HfSr3As2O9 (No. 5) by ML-r2SCAN+U and HSE06 -> largest longitudinal e 1.11 C/m²
Al3AcBaO7 (No. 35) by ML-r2SCAN with spin–orbit coupling -> valence spin splitting coefficient α 0.1039 eV Å
ZrFe3Pt4 (I4/mmm) by ML-DFT-PBEsol -> Young's modulus 238 GPa
K2SeI6 (P21/c) by ML-r2SCAN+rVV10 shifted to the HSE06 gap -> birefringence at 589 nm 0.27